1. EuAu6F (P-6m2): ML-r²SCAN room-temperature resistivity 23.0 μΩ·cm
2. BaHgF4 (C2/c): ML-HSE06 predicted band gap 4.53 eV
3. Zr₃HfLi₄Cs₄Se₁₂ (Cmcm, no. 63): ML-r2SCAN+rVV10 predicted band gap 1.38 eV
4. Fm3̄m SrO(100) grown on P3̄m1 BaMg₂P₂(0001): ML-r2SCAN+rVV10 (remark: this method failed a lab check) work of separation (WoS) 0.93 J/m²
5. junction between InPSb (Sb fraction 0.4375) and InAlSb (In fraction 0.4375), coherently strained to (001)-oriented In₀.₁₂₅Al₀.₈₇₅Sb: ML-HSE06 with spin–orbit coupling (remark: this method failed a lab check) Ev(InP₀.₅₆₂₅Sb₀.₄₃₇₅) - Ev(In₀.₄₃₇₅Al₀.₅₆₂₅Sb) -0.22 eV
6. strontium lanthanum titanium selenide (SrLa₂TiSe₆) (P2₁/c, no. 14): ML-r2SCAN+rVV10 predicted band gap 0.95 eV
7. GaCdAlSb₂Te₂ (Pm, no. 6), Te-on-Sb antisite (Te_Sb), at the chemical potential limit most favorable to the defect: ML-r2SCAN+rVV10 with HSE06 band edges (remark: further charges may be stable) ΔHf (EF = E_VBM + Eg/2) 0.64 eV
8. Al₂Cs₂GeSO₉ (P2₁/m, no. 11): ML-HSE06 static dielectric constant 6.7
9. yttrium scandium carbide (Y₂Sc₂C₃) (P2₁, no. 4): ML-r2SCAN, quasi-harmonic to first order r²SCAN orientation-averaged coefficient of linear thermal expansion at 300 K 7.4 ppm/°C
10. junction between In₀.₇₅Al₀.₂₅As₀.₃₇₅P₀.₆₂₅ and InAsP (P fraction 0.5625), coherently strained to (001)-oriented InP: ML-HSE06 with spin–orbit coupling (remark: this method failed a lab check) Ev(In₀.₇₅Al₀.₂₅As₀.₃₇₅P₀.₆₂₅) - Ev(InAs₀.₄₃₇₅P₀.₅₆₂₅) -0.20 eV
11. molybdenum iron tin boride (Mo₂FeSn₄B₂) (Pmmn, no. 59): ML-r²SCAN bulk modulus B 114 GPa
12. a-AlMgSiTiOx (Al:Mg:Si:Ti = 67:16:12:5): an ML model of a learned potential dens. 2.83 g/cm^3
13. R3̄m KPrS₂(101̄4)/F4̄3m GaAs(100) heterojunction, lattice match 2: ML-r2SCAN+rVV10 with HSE06 band edges (remark: 4f levels left out) Ev(KPrS₂) - Ev(GaAs) -1.94 eV
14. amorphous B0.7La0.3Te1.5 on Ga2AsSb: ML-r2SCAN with hybrid band edges (remark: a learned potential made the glass; this method failed a lab check) ΔEc (B₀.₇La₀.₃Te₁.₅ relative to Ga₂AsSb) 1.58 eV
15. SnCo2Mn2 (Fddd): ML-r²SCAN plasma frequency 2.04 eV
16. Ba-Au-Zn compound Ba₁₂Au₆Zn (Im3̄, no. 204): ML-r²SCAN bulk modulus B 17.3 GPa
17. Sc (Im3̄m, no. 229), W in dilute solid solution: ML-r²SCAN solution enthalpy referenced to the pure solute element 1.15 eV
18. magnesium molybdenum oxide (Mg₃Mo₂O₉) (P2₁/m, no. 11), Cl incorporated on the O sublattice (Cl_O), at the chemical potential limit most favorable to the defect: ML-r2SCAN with HSE06 band edges (remark: further charges may be stable) ΔHf (EF = E_VBM + Eg/2) 1.11 eV
19. HfAsSe (P4/nmm), neutral As vacancy, As-rich: ML-r2SCAN+rVV10 ΔEf 0.40 eV
20. barium nickel oxide (Ba₃Ni₂O₅) (C2, no. 5): ML-r2SCAN+U predicted band gap 1.64 eV
21. amorphous Ge42S40Se18: ML-r2SCAN+rVV10 (remark: a learned potential made the glass) dens. 3.68 g/cm^3
22. GaNa₂KOS₂ (Pmmn, no. 59): ML-HSE06 predicted band gap 3.85 eV
23. Cr₄Mn₂Ta₄LaC₈ (P4/mmm, no. 123): ML-r²SCAN ΔEf -0.30 eV atom⁻¹
24. Ba(110)/MgO(110): ML-r2SCAN+rVV10 (remark: this method failed a lab check) interfacial cleavage energy 1.46 J/m²